orthorhombic CsAgThTe3 (No. 63) | ML-r2SCAN meta-GGA | isotopically pure average lattice thermal conductivity at 300 K (r2SCAN, BTE): 0.99 W m⁻¹ K⁻¹
Ag2ScAlTe4 (I-4), at 300 K | ML-r2SCAN+rVV10 | isotopically pure lattice thermal conductivity: 0.67 W m⁻¹ K⁻¹
monoclinic Cs2BaCeSe4 (No. 10), at 300 K | ML-r2SCAN+rVV10 | isotopically pure lattice thermal conductivity: 1.53 W m⁻¹ K⁻¹
orthorhombic KHSiO3 (No. 64), at 300 K | ML-r2SCAN meta-GGA | isotopically pure lattice thermal conductivity: 2.28 W m⁻¹ K⁻¹
monoclinic CaFe2N2O8 (No. 3), at 300 K | ML-r2SCAN+U | isotopically pure lattice thermal conductivity: 1.82 W m⁻¹ K⁻¹
triclinic C15H13MnNO5 (No. 2) | ML-r2SCAN meta-GGA | isotopically pure average lattice thermal conductivity at 300 K (r2SCAN, BTE): 2.12 W m⁻¹ K⁻¹
hexagonal RaO (No. 194) | ML-r2SCAN meta-GGA | isotopically pure average lattice thermal conductivity at 300 K (r2SCAN, BTE): 3.7 W m⁻¹ K⁻¹
C11H12O5N2 (P1), at 300 K | ML-r2SCAN meta-GGA | isotopically pure lattice thermal conductivity: 1.58 W m⁻¹ K⁻¹
monoclinic SnW2O8 (No. 15), at 300 K | ML-r2SCAN+U | isotopically pure lattice thermal conductivity: 6.9 W m⁻¹ K⁻¹
rhombohedral Mg7SnO8 (No. 166), temperature: 300 | ML-r2SCAN meta-GGA | isotopically pure average lattice thermal conductivity at 300 K (r2SCAN, BTE): 7.7 W m⁻¹ K⁻¹
Rb5KNiSi2O8 (C2/c), at 300 K | ML-r2SCAN+U | isotopically pure lattice thermal conductivity: 0.74 W m⁻¹ K⁻¹
RbNa2InAs2 (Ibam), temperature: 300 | ML-r2SCAN+rVV10 | isotopically pure average lattice thermal conductivity at 300 K (r2SCAN, BTE): 1.31 W m⁻¹ K⁻¹
Sn2SiAs3 (C2/m) | ML-r2SCAN+D4 | isotopically pure average lattice thermal conductivity at 300 K (r2SCAN, BTE): 11.0 W m⁻¹ K⁻¹
orthorhombic Ca2ScGaO5 (No. 46), at 300 K | ML-r2SCAN meta-GGA | isotopically pure lattice thermal conductivity: 4.0 W m⁻¹ K⁻¹
monoclinic Cs2Sn(IO3)6 (No. 12), at 300 K | ML-r2SCAN meta-GGA | isotopically pure lattice thermal conductivity: 1.07 W m⁻¹ K⁻¹
Ba2Ce4Mn2Ag2S11 (P-1), at 300 K | ML-r2SCAN meta-GGA | isotopically pure lattice thermal conductivity: 0.80 W m⁻¹ K⁻¹
orthorhombic Na2Ba4Mo2O11 (No. 38), temperature: 300 | ML-r2SCAN meta-GGA | isotopically pure average lattice thermal conductivity at 300 K (r2SCAN, BTE): 1.67 W m⁻¹ K⁻¹
tetragonal Ag2AlGaSe4 (No. 82) | ML-r2SCAN meta-GGA | isotopically pure average lattice thermal conductivity at 300 K (r2SCAN, BTE): 0.69 W m⁻¹ K⁻¹
monoclinic Cs4GaAlSb2Te2 (No. 5), temperature: 300 | ML-r2SCAN meta-GGA | isotopically pure average lattice thermal conductivity at 300 K (r2SCAN, BTE): 0.45 W m⁻¹ K⁻¹
orthorhombic Y8Sc7MoO24 (No. 74), at 300 K | ML-r2SCAN meta-GGA | isotopically pure lattice thermal conductivity: 5.2 W m⁻¹ K⁻¹
triclinic BaCa2Ti3Te2SO18 (No. 2) | ML-r2SCAN meta-GGA | isotopically pure average lattice thermal conductivity at 300 K (r2SCAN, BTE): 1.84 W m⁻¹ K⁻¹
AgHg2GaTe4 (I-42m), at 300 K | ML-r2SCAN meta-GGA | isotopically pure lattice thermal conductivity: 0.63 W m⁻¹ K⁻¹
K2CaH3F (Immm), at 300 K | ML-r2SCAN meta-GGA | isotopically pure lattice thermal conductivity: 2.71 W m⁻¹ K⁻¹
monoclinic LiTm2NbO6 (No. 14) | ML-r2SCAN meta-GGA | isotopically pure average lattice thermal conductivity at 300 K (r2SCAN, BTE): 2.27 W m⁻¹ K⁻¹
monoclinic Bi5Nb3O16 (No. 3) | ML-r2SCAN meta-GGA | isotopically pure average lattice thermal conductivity at 300 K (r2SCAN, BTE): 1.16 W m⁻¹ K⁻¹
Ge7PbS16 (R-3m), at 300 K | ML-r2SCAN+rVV10 | isotopically pure lattice thermal conductivity: 5.6 W m⁻¹ K⁻¹
tetragonal Cs4K9Bi7PAu11 (No. 86), temperature: 300 | ML-r2SCAN meta-GGA | isotopically pure average lattice thermal conductivity at 300 K (r2SCAN, BTE): 0.289 W m⁻¹ K⁻¹
Nb3Cu6AgO12F5 (Pnnm), at 300 K | ML-r2SCAN meta-GGA | isotopically pure lattice thermal conductivity: 2.35 W m⁻¹ K⁻¹
BaCdAsF (P4/nmm), at 300 K | ML-r2SCAN meta-GGA | isotopically pure lattice thermal conductivity: 3.20 W m⁻¹ K⁻¹
monoclinic ZnZrNb2O8 (No. 3), temperature: 300 | ML-r2SCAN meta-GGA | isotopically pure average lattice thermal conductivity at 300 K (r2SCAN, BTE): 3.22 W m⁻¹ K⁻¹
trigonal Li5Mg5Si2P3S3 (No. 143), at 300 K | ML-r2SCAN+rVV10 | isotopically pure lattice thermal conductivity: 3.4 W m⁻¹ K⁻¹
rhombohedral BaNaPt2Se5 (No. 146), at 300 K | ML-r2SCAN+rVV10 | isotopically pure lattice thermal conductivity: 0.93 W m⁻¹ K⁻¹